Approximate values from a learned model for known or invented materials (not simulated directly):

According to ML-r2SCAN+rVV10 with HSE06 band edges, Pnma SrCaGe(101) on F-43m CdTe(110) has a conduction band offset ΔEc (positive if lower in the substrate) of 0.42 eV.
At the ML-r2SCAN+rVV10 with HSE06 band edges level, a film of Ruddlesden-Popper Ba2ZrS4(001) on cubic C(111) shows a conduction band offset ΔEc (positive if lower in the substrate) of -4.11 eV.
At the ML-r2SCAN+rVV10 with HSE06 band edges level, Pnma BaH2(001) on P63/mmc WSe2(0001) shows a conduction band offset ΔEc (positive if lower in the substrate) of 2.59 eV.
At the ML-r2SCAN+rVV10 with HSE06 band edges level, a film of tetragonal CdZnTe2(100) [zincblende (110)] on trirutile MgSb2O6(001), fit 3 shows a conduction band offset ΔEc (positive if lower in the substrate) of 0.35 eV.
At the ML-r2SCAN+rVV10 with HSE06 band edges level, a film of trigonal CaO2H2(0001) on tetragonal Cu2ZnSnSe4(100) shows a conduction band offset ΔEc (positive if lower in the substrate) of 4.99 eV.
At the ML-r2SCAN+rVV10 with HSE06 band edges level, a film of 1:2 ordered perovskite Ba3MgNb2O9(0001) on monoclinic BiVO4(110), fit 3 shows a conduction band offset ΔEc (positive if lower in the substrate) of 1.17 eV.
According to ML-r2SCAN+rVV10 with HSE06 band edges, a film of tetragonal InGaSb2(100) [zincblende (110)] on tetragonal Cu2S(100) has a conduction band offset ΔEc (positive if lower in the substrate) of -0.47 eV.
At the ML-r2SCAN+rVV10 with HSE06 band edges level, a film of antifluorite Be2C(111) on tetragonal Bi2O2Se(101), fit 2 shows a conduction band offset ΔEc (positive if lower in the substrate) of 2.24 eV.